Predictions of a model fitted to DFT (not calculations)

| formula | theory | remark | Young's modulus [GPa] |
|---|---|---|---|
| amorphous Hf0.78Al0.19La0.03O1.89 | ML-r2SCAN+rVV10 | a learned potential made the glass | 149 |
| amorphous Ge32W11S26Se31 | ML-r2SCAN+rVV10 | a learned potential made the glass | 27.4 |
| amorphous Cu66Ga34 oxide | ML-r2SCAN+rVV10 | a learned potential made the glass | 84 |
| amorphous Ba14Mg7Te79 | ML-r2SCAN+rVV10 | a learned potential made the glass | 22.6 |
| amorphous Ge52Se42Sn6 | ML-r2SCAN+rVV10 | a learned potential made the glass | 38.8 |
| amorphous Zn0.33Ga0.31Hf0.18Mg0.18O1.335 | ML-r2SCAN+rVV10 | a learned potential made the glass | 111 |
| amorphous La65Sc18Ni17 oxide | ML-r2SCAN+rVV10 | a learned potential made the glass | 87 |
| amorphous Ge28Si19Te53 | ML-r2SCAN+rVV10 | a learned potential made the glass | 25.7 |
| amorphous Ge43Ta36Ti14Zr7 oxide | ML-r2SCAN+rVV10 | a learned potential made the glass | 74 |
| amorphous Hf64Sr18Si18 oxide | ML-r2SCAN+rVV10 | a learned potential made the glass | 107 |
| amorphous HfZrAlOxNy (Hf:Zr:Al = 67:25:8, O:N = 69:31) | ML-r2SCAN+rVV10 | a learned potential made the glass | 158 |
| amorphous N40Ni54P6 | ML-r2SCAN | a learned potential made the glass; the modulus is about 15% above a fully relaxed glass's | 108 |